Estimates, from a fitted model

# ML-estimated elastic modulus E [GPa]; ML-estimated characteristic Debye temperature [K]; ML-estimated bulk modulus [gigapascals]
Ba0.92Ni4Sb8.5Sn3.5 = 109 260 78
CeP$_{2}$O$_{7}$ = 73 370 48.8
HfNbTaTiLuC$_{5}$ = 418 540 235
Gd$_{0.99}$Sm$_{0.01}$CrO$_{3}$ = 251 520 200
SrCuSb0.9Ru0.1 = 87 270 56
Mn$_{0.6}$Au$_{0.4}$ = 135 270 111
Co$_{1.93}$Mn$_{0.07}$B = 282 570 239
Nb$_{2}$TlGe = 158 240 140